Q: What does ML-r²SCAN give for the Ni₂Ge/Si(001) interface, with C segregation?
A: The interface energy E_int is 0.7 J m-2.

Task: estimate the ML-r²SCAN result for the Hf₃Ge₂/AlN(0001̄) interface.
Answer: interface energy E_int 2.2 J m-2

Q: What does ML-r²SCAN give for Nb on ZnTe(110)?
A: The interface energy E_int is 0.7 J m-2.

Task: estimate the ML-r²SCAN result for CaPb3 on ZnSe(001).
Answer: interface energy E_int -0.8 J m-2

Task: estimate the ML-r²SCAN result for the Pd₅In₃/AlGaN₂(101̄0) interface.
Answer: interface energy E_int 1.9 J m-2

Q: What does ML-r²SCAN give for LaGe on diamond(001)?
A: The interface energy E_int is 3.6 J m-2.

Task: estimate the ML-r²SCAN result for PtAl2 on 3C-SiC(001).
Answer: interface energy E_int 1.6 J m-2

Q: What does ML-r²SCAN give for the Au₂Bi/AlGaSb₂(001) interface?
A: The interface energy E_int is 0.2 J m-2.

Task: estimate the ML-r²SCAN result for VAu2 on GaP(110).
Answer: interface energy E_int 0.9 J m-2

Q: What does ML-r²SCAN give for the VPt₃/β-Ga₂O₃(001) interface?
A: The interface energy E_int is 1.5 J m-2.

Task: estimate the ML-r²SCAN result for the PtGe₂/ZnO(0001̄) interface.
Answer: interface energy E_int 1.1 J m-2

Task: estimate the ML-r²SCAN result for the Au₅Sn/GaN(0001) interface.
Answer: interface energy E_int 0.9 J m-2

Task: estimate the ML-r²SCAN result for the Pt₅Ga₃/Si(111) interface.
Answer: interface energy E_int -0.4 J m-2

Q: What does ML-r²SCAN give for the FeGe/Ge(111) interface?
A: The interface energy E_int is 1.3 J m-2.

Q: What does ML-r²SCAN give for the MgRh/GaAs(001) interface?
A: The interface energy E_int is 0.2 J m-2.

Q: What does ML-r²SCAN give for the Sc₃CoC₄/CdS(0001) interface?
A: The interface energy E_int is -1.8 J m-2.

Task: estimate the ML-r²SCAN result for Sc5Si3 on Si(001), with segregated N.
Answer: interface energy E_int 0.2 J m-2

Q: What does ML-r²SCAN give for the IrSn/Ga₂AsP(110) interface?
A: The interface energy E_int is 0.7 J m-2.

Task: estimate the ML-r²SCAN result for the ZrGa₂/ZnTe(001) interface.
Answer: interface energy E_int 0.7 J m-2

Q: What does ML-r²SCAN give for CrB on GaP(001)?
A: The interface energy E_int is 2.0 J m-2.

Q: What does ML-r²SCAN give for the YCu₅/ZnO(101̄0) interface?
A: The interface energy E_int is -1.4 J m-2.

Q: What does ML-r²SCAN give for Pt3Si on N-terminated diamond(110)?
A: The interface energy E_int is 5.0 J m-2.

Task: estimate the ML-r²SCAN result for the V₄As₃/diamond(001) interface.
Answer: interface energy E_int 4.2 J m-2

Task: estimate the ML-r²SCAN result for the Hf₅Si₃/Cd₂SeTe(001) interface.
Answer: interface energy E_int 0.1 J m-2